Neural-network predictions (not calculations):

- C36H30N4 (P-1, #2), H_C center: ML-DD-RSH-CAM (remark: further charges may be stable) transition level ε(0/1+) measured from the VBM 0.98 eV
- CoP2 (P-1), S on P's site: ML-r2SCAN with HSE06 band edges (remark: further charges may be stable) transition level ε(0/1+) measured from the VBM 0.77 eV
- C3H3NOS2 (P21/c), interstitial O: ML-HSE06 hybrid DFT (remark: further charges may be stable) transition level ε(0/1+) measured from the VBM 0.31 eV
- Fe7Mo3O18 (Cmmm, #65), Fe_Mo center: ML-HSE06 hybrid DFT (remark: further charges may be stable) transition level ε(0/1+) measured from the VBM 0.20 eV
- aluminum vanadate (C2/m, #12), O_i center: ML-r2SCAN with HSE06 band edges (remark: further charges may be stable) transition level ε(0/1+) measured from the VBM 1.86 eV
- niobium oxynitride (P21/c, #14), F_O center: ML-DD-RSH-CAM (remark: further charges may be stable) transition level ε(0/1+) measured from the VBM 2.81 eV
- Cu2HgGeS4 (Pmn21, #31), Ag_Cu center: ML-DD-RSH-CAM (remark: further charges may be stable) transition level ε(0/1+) measured from the VBM 0.48 eV
- Pb3ZnSe4 (P-43m, #215), Bi_Pb center: ML-r2SCAN+rVV10 with HSE06 band edges (remark: further charges may be stable) transition level ε(0/1+) measured from the VBM 1.02 eV
- Zn2Si2SbAs3 (C2, #5), N_Si center: ML-r2SCAN with HSE06 band edges (remark: further charges may be stable) transition level ε(0/1+) measured from the VBM 0.41 eV
- HgZn7Se8 (F-43m), Cu on Zn's site: ML-HSE06 hybrid DFT (remark: further charges may be stable) transition level ε(0/1+) measured from the VBM 0.01 eV
- Cu2ScAlO4 (P-3m1), interstitial H: ML-HSE06 hybrid DFT (remark: further charges may be stable) transition level ε(0/1+) measured from the VBM 0.93 eV
- TiNb3O6 (R-3, #148), F_O center: ML-r2SCAN with HSE06 band edges (remark: further charges may be stable) transition level ε(0/1+) measured from the VBM 1.11 eV
- iron vanadate (C2/m, #12), H_i center: ML-r2SCAN with HSE06 band edges (remark: further charges may be stable) transition level ε(0/1+) measured from the VBM 2.52 eV
- Li4P2S6 (P-3m1), F on S's site: ML-r2SCAN with HSE06 band edges (remark: further charges may be stable) transition level ε(0/1+) measured from the VBM 1.52 eV
- LiSb3O8 (C2/c, #15), O_i center: ML-HSE06 hybrid DFT (remark: further charges may be stable) transition level ε(0/1+) measured from the VBM 1.65 eV
- Zn2Sn2As3P (C2, #5), Sb_Sn center: ML-DD-RSH-CAM (remark: further charges may be stable) transition level ε(0/1+) measured from the VBM 1.06 eV
- Na3VO3Se (R3c, #161), Se_V center: ML-HSE06 hybrid DFT (remark: further charges may be stable) transition level ε(0/1+) measured from the VBM 1.65 eV
- pentafluorophenylsilver (Cmcm, #63), Te_F center: ML-r2SCAN+rVV10 with HSE06 band edges (remark: further charges may be stable) transition level ε(0/1+) measured from the VBM 0.48 eV
- CaMgTe2 (P-3m1, #164), Zr_i center: ML-HSE06 hybrid DFT (remark: further charges may be stable) transition level ε(0/1+) measured from the VBM 1.65 eV
- YSb3S6 (Pmn21, #31), Dy_Y center: ML-HSE06 hybrid DFT (remark: further charges may be stable; 4f levels left out) transition level ε(0/1+) measured from the VBM 0.05 eV
- BaB2Se6 (Cmce, #64), Br_Se center: ML-r2SCAN with HSE06 band edges (remark: further charges may be stable) transition level ε(0/1+) measured from the VBM 1.03 eV
- Ca2NbVO6 (P-1, #2), Br_O center: ML-r2SCAN with HSE06 band edges (remark: further charges may be stable) transition level ε(0/1+) measured from the VBM 2.05 eV
- K3Ag3P2 (R-3m), C on P's site: ML-HSE06 hybrid DFT (remark: further charges may be stable) transition level ε(0/1+) measured from the VBM 0.30 eV
- PtF4 (Fdd2), interstitial H: ML-HSE06 hybrid DFT (remark: further charges may be stable) transition level ε(0/1+) measured from the VBM 1.48 eV